Surrogate-model predictions

At the estimated r2SCAN+rVV10 level, a monoclinic NbSb2(001)/cubic LaAlO3(110) junction (remark: this method failed a lab check: work of separation) shows a W_sep of 1.96 J/m².
According to estimated r2SCAN+rVV10, Im-3m Li(100) on R-3m RbHoO2(10-11) (remark: this method failed a lab check: work of separation) has a W_sep of 0.86 J/m².
At the estimated r2SCAN+rVV10 level, an orthorhombic NiGe(011)/triclinic HfZrO4(101) [baddeleyite (-101)] junction (remark: this method failed a lab check: work of separation) shows a W_sep of 1.3 J/m².
At the estimated r2SCAN+rVV10 level, an orthorhombic Nb2B3(010)/rhombohedral TeO3(01-12) junction (remark: this method failed a lab check: work of separation) shows a W_sep of 6.72 J/m².
According to estimated r2SCAN+rVV10, a cubic ZrIr3(100)/hexagonal MnSb(10-10) junction has a W_sep of 3.73 J/m².
According to estimated r2SCAN+rVV10, P4/nmm Ta2Se(001) on Pnma HfSi(001) has a W_sep of 0.82 J/m².
At the estimated r2SCAN+rVV10 level, the Sn-terminated Zr2SnC(0001)/Ca(001) interface (remark: this method has passed no lab check, and failed one on pairs that react) shows a W_sep of 2.3 J/m².
According to estimated r2SCAN+rVV10, a cubic Co(111)/cubic Co2FeAl(111) junction has a W_sep of 4.44 J/m².
At the estimated r2SCAN+rVV10 level, a W(110) [Im-3m]/hexagonal YCu5(10-10) junction shows a W_sep of 3.48 J/m².
At the estimated r2SCAN+rVV10 level, a cubic TaN(100)/trigonal Ag2F(01-11) junction shows a W_sep of 2.33 J/m².
At the estimated r2SCAN+rVV10 level, the MgAl2O4(001)/Re(0001) interface (remark: this method failed a lab check: a work of adhesion's change between two substrates) shows a W_sep of 0.9 J/m².
According to estimated r2SCAN+rVV10, Im-3m K(110) on Pm-3m MgAu(100) has a W_sep of 1.19 J/m².
According to estimated r2SCAN+rVV10, a cubic Bi2Ir2O7(110)/monoclinic CuAl(001) junction has a W_sep of 3.23 J/m².
According to estimated r2SCAN+rVV10, a tetragonal TiAl3(112)/orthorhombic SrGd2O4(001) junction (remark: this method failed a lab check: work of separation) has a W_sep of 1.35 J/m².
At the estimated r2SCAN+rVV10 level, a hexagonal TiSe(10-10)/cubic ZnS(100) junction (remark: this method failed a lab check: work of separation) shows a W_sep of 1.3 J/m².
At the estimated r2SCAN+rVV10 level, a cubic V(100)/cubic Co2FeGa(100) junction shows a W_sep of 4.87 J/m².
According to estimated r2SCAN+rVV10, a tetragonal TiSb2(112)/tetragonal Mo5Si3(101) junction has a W_sep of 2.93 J/m².
At the estimated r2SCAN+rVV10 level, a cubic Li(111)/cubic SrF2(111) junction (remark: this method failed a lab check: work of separation) shows a W_sep of 0.69 J/m².
At the estimated r2SCAN+rVV10 level, a cubic SrMg(111)/cubic FeNi3(111) junction shows a W_sep of 2.56 J/m².
According to estimated r2SCAN+rVV10, a cubic VTc(100)/tetragonal YSi2(101) junction has a W_sep of 4.74 J/m².
At the estimated r2SCAN+rVV10 level, a cubic PaIr3(111)/trigonal PtSe2(0001) junction shows a W_sep of 1.76 J/m².
According to estimated r2SCAN+rVV10, a cubic Ag(111)/rhombohedral NdAlO3(10-14) junction (remark: this method failed a lab check: work of separation) has a W_sep of 0.81 J/m².
At the estimated r2SCAN+rVV10 level, a hexagonal LiPd(0001)/cubic ZnAl2S4(111) junction (remark: this method failed a lab check: work of separation) shows a W_sep of 1.97 J/m².
According to estimated r2SCAN+rVV10, a tetragonal Zr3Te(100)/rhombohedral NaTmS2(10-14) junction (remark: this method failed a lab check: work of separation) has a W_sep of 1.38 J/m².